At the ML-HSE06 hybrid DFT level, the V_{F} defect in PbF₄ (space group I4/mmm, #139) (remark: further charges may be stable) shows a (+/0) CTL above the VBM of 3.1 eV.
At the ML-r²SCAN+rVV10 level, HgLiTe₂ (space group R3̄m, #166) shows an incompressibility of 36 GPa.
At the ML-HSE06 hybrid DFT level, IrAlFeO₄ (space group Imma, #74) shows a predicted electronic band gap of 2.0 eV.
At the ML-r2SCAN meta-GGA level, RuW on amorphous HfO2 with 7 O/nm² between them (remark: a learned potential made the glass; this method failed a lab check) shows an effective work function of 4.9 eV.
According to ML-r2SCAN meta-GGA, the (0 0 1) facet of NbHf₂Sb (space group P4/mmm, #123) has a work function Φ of 4.7 eV.
According to ML-r²SCAN+rVV10, AgScBaTe₃ (space group P2₁/m, #11) has a formation energy of -1.4 eV atom⁻¹.
According to ML-r²SCAN+rVV10 with HSE06 band edges, Rh(001) on LaGaO₃(010) (orthorhombic perovskite structure) has an n-type Schottky barrier height of 3.0 eV.
According to ML-r2SCAN meta-GGA, HfY₇Si₉CO₃₂ (space group Cmc2₁, #36) has a hole effective mass of 24 m_e.
According to ML-r²SCAN, quasi-harmonic to first order, Fe₂Rb₃K₂CsF₁₂ (space group P1̄, #2) has an average linear CTE at 300 K (r2SCAN) of 31 10⁻⁶/K.
At the ML-r2SCAN meta-GGA level, the (21-31) surface of Mn4GaSnC2 (space group P-6m2) shows a surface energy per unit area of 1.4 J m⁻².
At the ML-r²SCAN+rVV10 level, the CuZn(110)/ML GaSe contact shows an ideal work of separation (unrelaxed) of 0.3 J m⁻².
At the ML-r²SCAN with HSE06 band edges level, ZrN on Si(110), with segregated Bi (remark: this method failed a lab check) shows an n-type Schottky barrier height of 0.4 eV.